crystal  theory  result
NaCl(100) (Fm-3m)/Mg3Sb2(0001) (P-3m1) junction, fit 3  ML-r²SCAN+rVV10 with HSE06 band edges  VBM of NaCl relative to Mg3Sb2 -5.0 eV
Bi12SiO20(100) (I23)/Ba2PbO4(001) (I4/mmm) junction  ML-r²SCAN+rVV10 with HSE06 band edges  VBM of Bi12SiO20 relative to Ba2PbO4 0.2 eV
ScF3(110) (Pm-3m)/MoTe2(0001) (P63/mmc) junction  ML-r²SCAN+rVV10 with HSE06 band edges  VBM of ScF3 relative to MoTe2 -6.7 eV
In6WO12(12-3-1) (R-3)/InAs(110) (F-43m) junction  ML-r²SCAN+rVV10 with HSE06 band edges  VBM of In6WO12 relative to InAs -2.8 eV
Ba2ZnN2(001) (I4/mmm)/WS2(0001) (P63/mmc) junction  ML-r²SCAN+rVV10 with HSE06 band edges  VBM of Ba2ZnN2 relative to WS2 0.8 eV
MnTe(0001) (P63/mmc)/Ca2ZnN2(001) (I4/mmm) junction  ML-r²SCAN+rVV10 with HSE06 band edges  VBM of MnTe relative to Ca2ZnN2 -0.8 eV
AlInP2(100) (P-4m2) [zincblende (110)]/TiPtGe(110) (F-43m) junction, fit 2  ML-r²SCAN+rVV10 with HSE06 band edges  VBM of AlInP2 relative to TiPtGe -0.8 eV
P-3m1 MgBr2(0001) on P-3m1 CaCd2As2(0001)  ML-r²SCAN+rVV10 with HSE06 band edges  VBM of MgBr2 relative to CaCd2As2 -4.3 eV
TlBiTe2(0001) (R-3m)/MoO3(100) (Pnma) junction  ML-r²SCAN+rVV10 with HSE06 band edges  VBM of TlBiTe2 relative to MoO3 3.0 eV
SrCN2(01-12) (R-3m)/Si(111) (Fd-3m) junction  ML-r²SCAN+rVV10 with HSE06 band edges  VBM of SrCN2 relative to Si -2.6 eV
HfSe2(0001) (P-3m1)/TeO2(110) (P41212) junction, fit 3  ML-r²SCAN+rVV10 with HSE06 band edges  VBM of HfSe2 relative to TeO2 0.3 eV
LaGaO3(100) (Pnma)/SiC(100) (F-43m) junction, fit 4  ML-r²SCAN+rVV10 with HSE06 band edges  VBM of LaGaO3 relative to SiC -2.5 eV
Ibam Ba2ZnSb2(110) on I41/amd ZrSiO4(110)  ML-r²SCAN+rVV10 with HSE06 band edges  VBM of Ba2ZnSb2 relative to ZrSiO4 5.5 eV
Fm-3m ScN(100) on P4/nmm BaHfN2(001)  ML-r²SCAN+rVV10 with HSE06 band edges  VBM of ScN relative to BaHfN2 0.5 eV
P212121 ZnO2H2(001) on Fddd Sc2S3(001)  ML-r²SCAN+rVV10 with HSE06 band edges  VBM of ZnO2H2 relative to Sc2S3 -2.1 eV
Fm-3m MgS(100) on F-43m AlSb(110), fit 2  ML-r²SCAN+rVV10 with HSE06 band edges  VBM of MgS relative to AlSb -1.9 eV